Learned estimates of DFT results for real and hypothetical materials

Pd2GaO5F (P2_1/c)
functional: ML-r2SCAN
G-modulus: 79 GPa

Mg6Sb2AsP (P2_1/c)
functional: ML-r2SCAN+rVV10
G-modulus: 26 GPa